Surrogate-model predictions

Task: estimate the estimated r2SCAN+rVV10 result for a rhombohedral CuAlO2(01-12)/orthorhombic FeSe2(010) stack.
Answer: ideal work of separation (W_sep) 0.5 J/m2